Approximate values from a learned model (not first-principles results):

compound, symmetry, theory, result
Hf2Ti4Al3C3, C2/c, ML-r2SCAN, electronic density of states at the Fermi level N(EF) 0.35 per eV per atom
Sr2NiCo3Sb4, P-4m2, ML-r2SCAN, longitudinal speed of sound 4.3 km/s
rhombohedral Pd₃S₂Se₆, #148, ML-r2SCAN, Im ε_inter at ħω = 1.25 eV 13
rhombohedral TmTa₄AgGe₂C₂, #160, ML-r2SCAN, max. plasma freq. 3.5 eV